Surrogate-model predictions

{"formula": "2H-WS2", "case": "nearest-neighbor La(W)–V(W) pair", "xc": "surrogate HSE", "binding energy of the complex (La(W)^{+1} + V(W)^{0} -> (La(W)-V(W))^{+1}, positive means attraction) [eV]": 2.75}
{"formula": "GaN", "case": "Cr hopping between interstitial positions, 4+ charge state", "xc": "ML-HSE", "migration barrier [eV]": 1.76}
{"formula": "2H-WSe2", "case": "nearest-neighbor B(W)–Si(W) pair", "xc": "ML-estimated HSE", "binding energy of the complex (B(W)^{-1} + Si(W)^{-1} -> (B(W)-Si(W))^{-2}, positive means attraction) [eV]": 0.07}
{"formula": "bixbyite In2O3", "case": "nearest-neighbor W(In)–C(i) pair", "xc": "estimated HSE", "remark": "shallow levels aren't counted", "E(+3/+2) - E_VBM [eV]": 1.85}